ML estimates for possibly hypothetical materials:

- La3Sn7/InAlAs2(001): ML-r2SCAN with HSE06 band edges (remark: this method failed a lab check) Φ_Bn 0.26 eV
- CaSi on H-terminated diamond(111): ML-r2SCAN with HSE06 band edges (remark: this method failed a lab check) Φ_Bn 3.37 eV
- Hf2Ga/diamond(100): ML-r2SCAN with HSE06 band edges (remark: this method failed a lab check) Φ_Bn 3.93 eV
- Rh2P/Si(110), with Ca segregation: ML-r2SCAN with HSE06 band edges (remark: this method failed a lab check) Φ_Bn 0.49 eV
- Ti2Pd3/AlN(0001): ML-r2SCAN with HSE06 band edges (remark: this method failed a lab check) Φ_Bn 2.88 eV
- YAs/AlN(000-1): ML-r2SCAN with HSE06 band edges (remark: this method failed a lab check) Φ_Bn 2.65 eV
- CoSn2 on Ge(001): ML-r2SCAN with HSE06 band edges (remark: this method failed a lab check) Φ_Bn 0.66 eV
- Mg/ZnO(0001): ML-r2SCAN with HSE06 band edges (remark: this method failed a lab check) Φ_Bn -0.18 eV
- CoSi2/α-Ga2O3(0001): ML-r2SCAN with HSE06 band edges (remark: this method failed a lab check) Φ_Bn 0.60 eV
- ScNi2 on H-terminated diamond(001): ML-r2SCAN with HSE06 band edges (remark: this method failed a lab check) Φ_Bn 3.80 eV
- Ca2In/AlN(0001): ML-r2SCAN with HSE06 band edges (remark: this method failed a lab check) Φ_Bn 2.40 eV
- YS/Cd2SeTe(001): ML-r2SCAN with HSE06 band edges (remark: this method failed a lab check) Φ_Bn -0.04 eV